These calculated values have been blurred a little, so none is exact

{"formula": "diamond", "case": "C_i defect directly beside a single H interstitial", "xc": "approximate HSE06", "binding energy at E_F = the valence band's top [eV]": 2.44}
{"formula": "monoclinic ZrO2", "case": "V_O defect in the first coordination shell of a single Ta atom replacing Zr", "xc": "approximate HSE06", "charge-conserving binding energy for Ta_Zr(0) + v_O(-1) + 2 e⁻ → Ta_Zr–v_O(-3) [eV]": 0.69}